Estimates from a network trained on simulations for real and hypothetical materials.

With ML-r²SCAN+rVV10 with HSE06 band edges, we obtain for Cr(110) on a NaF(110) (rock salt structure) substrate an electron barrier of 2.31 eV. With ML-r²SCAN+rVV10 with HSE06 band edges, we obtain for Ta(110) on a LiF(110) (rock salt structure) substrate an electron barrier of 4.87 eV. With ML-r²SCAN+rVV10 with HSE06 band edges, we obtain for RuAl(110) on Sc2O3(110) (bixbyite structure) an electron barrier of 2.23 eV. With ML-r²SCAN+rVV10 with HSE06 band edges, we obtain for CuAu(101) on an Al2SiO5(101) (andalusite structure) substrate an electron barrier of 3.15 eV. Calculations on Rh(001) on a ZrO2(210) (polar orthorhombic hafnia structure) substrate with ML-r²SCAN+rVV10 with HSE06 band edges yield an electron barrier of 2.47 eV. With ML-r²SCAN+rVV10 with HSE06 band edges, we obtain for TiAl(101) on a ZrSiO4(100) (zircon structure) substrate an electron barrier of 1.66 eV. With ML-r²SCAN+rVV10 with HSE06 band edges, we obtain for Pt3Sn(111) on an Al-terminated LiAlO2(101) (γ-LiAlO2 structure) substrate an electron barrier of 3.66 eV. Calculations on AgMg(110) on a LaGaO3(010) (orthorhombic perovskite structure) substrate with ML-r²SCAN+rVV10 with HSE06 band edges yield an electron barrier of 2.24 eV. With ML-r²SCAN+rVV10 with HSE06 band edges, we obtain for Al(001) on a Bi2O3(010) (bismite structure) substrate an electron barrier of 0.92 eV. With ML-r²SCAN+rVV10 with HSE06 band edges, we obtain for Al(111) on PbF2(110) (fluorite structure) an electron barrier of 1.77 eV. With ML-r²SCAN+rVV10 with HSE06 band edges, we obtain for Pt(001) on a Li3PO4(010) (lithiophosphate structure) substrate an electron barrier of 4.92 eV. Calculations on Li(110) on a LaOBr(001) (matlockite structure) substrate with ML-r²SCAN+rVV10 with HSE06 band edges yield an electron barrier of 0.51 eV. Calculations on Pd(111) on Li2O(111) (antifluorite structure) with ML-r²SCAN+rVV10 with HSE06 band edges yield an electron barrier of 5.19 eV. With ML-r²SCAN+rVV10 with HSE06 band edges, we obtain for Cu(001) on a LaOCl(001) (matlockite structure) substrate an electron barrier of 1.57 eV. Calculations on Cd(0001) on a LiF(110) (rock salt structure) substrate with ML-r²SCAN+rVV10 with HSE06 band edges yield an electron barrier of 5.78 eV. With ML-r²SCAN+rVV10 with HSE06 band edges, we obtain for Re(0001) on a Li2O(111) (antifluorite structure) substrate an electron barrier of 5.10 eV. Calculations on W(110) on a BaO-terminated BaZrO3(001) (cubic perovskite structure) substrate with ML-r²SCAN+rVV10 with HSE06 band edges yield an electron barrier of 0.88 eV. Calculations on Ba(110) on a KBr(110) (rock salt structure) substrate with ML-r²SCAN+rVV10 with HSE06 band edges yield an electron barrier of 0.56 eV. Calculations on Rh(001) on a LiF(001) (rock salt structure) substrate with ML-r²SCAN+rVV10 with HSE06 band edges yield an electron barrier of 6.41 eV. Calculations on Pd(111) on a TeO2(101) (paratellurite structure) substrate with ML-r²SCAN+rVV10 with HSE06 band edges yield an electron barrier of 1.95 eV. With ML-r²SCAN+rVV10 with HSE06 band edges, we obtain for K(110) on a LiCl(001) (rock salt structure) substrate an electron barrier of 1.73 eV. Calculations on Pt3Sn(111) on an Al2O3(0001) (corundum structure) substrate with ML-r²SCAN+rVV10 with HSE06 band edges yield an electron barrier of 5.59 eV. With ML-r²SCAN+rVV10 with HSE06 band edges, we obtain for TiAl(101) on a SnO2(100) (rutile structure) substrate an electron barrier of -0.57 eV. Calculations on Co(0001) on a NaTaO3(010) (orthorhombic perovskite structure) substrate with ML-r²SCAN+rVV10 with HSE06 band edges yield an electron barrier of 0.40 eV.